Q: What does an ML model of a dielectric-dependent hybrid + spin-orbit coupling give for SrSnO3/LaAl0.25Lu0.75O3 on SrZrO3(001) (remark: this method failed a lab check)?
A: The conduction-band edge of LaAl0.25Lu0.75O3 above that of SrSnO3 is 3.29 eV.

Task: estimate the ML-r2SCAN meta-GGA result for a neutral Te vacancy (Vac_{Te}) in YV11Te18 (P1, no. 1) (Te-rich).
Answer: ΔEf 2.19 eV

Task: estimate the ML-r2SCAN+rVV10 result for K2Cu(PbO3)2 (Fdd2, no. 43).
Answer: formation enthalpy -1.22 eV per atom

Task: estimate the ML-HSE06 hybrid DFT result for the (118) surface plane of Gd2VO4(AsO4) (I-4m2, no. 119) (from the bulk band edges).
Answer: ionization potential (IP) 8.65 eV

Task: estimate the ML-r2SCAN with HSE06's shift result for glassy GeAsSbTe (atomic ratio Ge:As:Sb:Te = 15:13:8:64) (remark: a learned potential made the glass; this method failed a lab check).
Answer: predicted optical band gap (Tauc) 0.62 eV

Q: What does ML-r2SCAN meta-GGA give for GdDy2Al2CNO4 (P1, no. 1)?
A: The lattice contribution to the thermal conductivity at 300 K (directional average, single isotope per element, r2SCAN + BTE) is 6.4 W m⁻¹ K⁻¹.

Q: What does ML-r2SCAN+rVV10 give for Rb3SbO3 (P213)?
A: The lattice contribution to the thermal conductivity at 300 K (directional average, single isotope per element, r2SCAN + BTE) is 0.65 W m⁻¹ K⁻¹.

Task: estimate the ML-r2SCAN+rVV10 with HSE06 band edges result for HfS2(0001) covered by Cu2HgSiTe4(001), coincidence cell 2.
Answer: valence-band edge of Cu2HgSiTe4 above that of HfS2 1.46 eV

Q: What does ML-r2SCAN+rVV10 give for the CaWO4(001)/La2Si2O7(011) interface (remark: this method failed a lab check)?
A: The work of separation W_sep is 0.76 J/m2.

Task: estimate the ML-r2SCAN meta-GGA result for the (100) surface of NiTa2O6 (Pbam).
Answer: ionization potential (IP) 7.14 eV

Q: What does ML-r2SCAN+rVV10 give for the cubic ZrO2(110)/ZnAl2O4(110) interface (remark: this method failed a lab check)?
A: The work of separation W_sep is 2.27 J/m2.

Task: estimate the ML-r2SCAN meta-GGA result for Ho2BVO6 (Pm, no. 6).
Answer: formation enthalpy -3.35 eV per atom

Task: estimate the ML-r2SCAN+rVV10 result for glassy In20.1Ge11Mg4.7Zn3.6O60.6 (remark: a learned potential made the glass).
Answer: formation energy -1.88 eV per atom

Task: estimate the ML-r2SCAN meta-GGA result for the ScNbN2(110) surface (P4/mmm, no. 123).
Answer: adsorption energy E_ads of S at the r2SCAN level -1.43 eV

Q: What does ML-r2SCAN meta-GGA give for Y5Mg5Fe6Ni4 (R3m, no. 160)?
A: The formation enthalpy is -0.06 eV per atom.

Task: estimate the ML-r2SCAN+U result for Ag3Mn2O4 (P6_3/mmc, no. 194).
Answer: formation enthalpy -1.19 eV per atom